Estimated by a model fitted to DFT

m-HfO2, first-neighbour pair formed by a single Ba atom replacing Hf and substitutional Br on the O site by ML-estimated HSE06 => charge-conserving binding energy for Ba_Hf(0) + Br_O(+1) → Ba_Hf–Br_O(+1) 1.28 eV
4H-SiC, complex of a Be_i interstitial and a Mn atom at an interstitial site by ML-estimated HSE06 => pair binding energy at total charge +1 1.45 eV